Estimates for ideal, clean interfaces

hexagonal AlB2(0001)/orthorhombic RuP2(010) interface by surrogate r2SCAN+rVV10 (remark: this method failed a lab check: work of separation) => work of separation 2.63 J m⁻²
Im-3m Cs(110) on Im-3m Na(100) by surrogate r2SCAN+rVV10 => work of separation 0.24 J m⁻²